The ML-estimated band gap of In1.96Tb0.04O3 takes the value 3.6 eV.
The ML-estimated enthalpy of formation of Sb0.9Y0.1S takes the value -0.48 eV/atom.
The ML-estimated shear modulus of HoEu2IO4 takes the value 43 GPa.
The ML-estimated band gap of IrSn0.27Se1.73 (Pa-3, cubic) takes the value 1.2 eV.
The ML-estimated bulk modulus B of Mn13N2 [R-3m] takes the value 114 GPa.
The ML-estimated lattice contribution to the thermal conductivity of In0.3Fe0.7Sb takes the value 1.20 W/m·K.
The ML-estimated lattice constant of NiFeAl6K2C6 [Fm-3m, cubic] takes the value 4.00 Å.
The ML-estimated lattice contribution to the thermal conductivity of LuRuSb takes the value 3.31 W/m·K.
The ML-estimated band gap of Rb3CeAs2S8 takes the value 1.8 eV.
The ML-estimated band gap of Ca2YTaO6 (Fm-3m) takes the value 4.2 eV.
The ML-estimated hardness of Ni5SiAl2 takes the value 6.7 GPa.
The ML-estimated band gap of BiCsO2 takes the value 1.9 eV.
The ML-estimated melting point of La2Cs takes the value 769 K.
The ML-estimated band gap of Si0.15Ge0.85 takes the value 0.9 eV.
The ML-estimated band gap of Ga1.6In0.4CdS4 takes the value 3.3 eV.
The ML-estimated shear modulus of MnYMo takes the value 47 GPa.